Estimates, from a fitted model

# ML-estimated electrical resistivity [μΩ cm]; ML-estimated Young's modulus E [GPa]; ML-estimated bulk modulus K [GPa]; ML-estimated formation energy [eV/atom]
Fm-3m La0.6Lu0.4As, 186 110 80 -1.62
P6/mmm As9BaCo2, 113 130 90 -0.37
RbEuNi4P4, 59 90 60 -0.75
Ta0.48Mo0.52, 6.9 230 230 -0.19
Cr2PdOs, 38.0 300 230 -0.03
PbSb2Te, 113 57 40 -0.18
Nb2As0.07P0.93C, 35.0 360 230 -0.86
Sc21Fe8Bi7O12, 292 140 110 -1.80
AlCo2P2, 68 230 160 -0.61
Hf3CoIr2, 36.8 200 200 -0.83
Co3PbN, 169 160 160 0.04
Ni7Pt, 6.3 220 200 -0.06
GdW4Si12, 115 310 190 -0.34
La3Al12Ir4, 87 170 110 -0.80
SrFeNiAs2, 96 80 61 -0.65
BiCr2P2, 256 140 90 -0.35
K0.95Pd0.093Ni1.767Se2, 279 43 37 -0.64
CrH2, 76 170 100 -0.05
In7Mo3, 77 140 100 0.02
DyFeSn, 218 110 90 -0.47
YbSi4Ni9, 68 200 180 -0.57
P6/mmm YbSi2Os3, 148 240 220 -0.47
HfAl4, 36.5 170 100 -0.33
GdInNi, 76 90 80 -0.53
SrLa3Si8, 53 110 72 -0.62
EuHg2Te4Pt6, 123 80 110 -0.49
K24Si136, 81 130 80 -0.09
Ti4Pr2Al3N3, 86 200 130 -1.09
NiSbSr, 44.1 74 58 -0.73
V2Au, 49.5 180 190 -0.06
Mn2Al, 58 240 150 -0.20
ErNi2B2N, 46.3 240 200 -0.77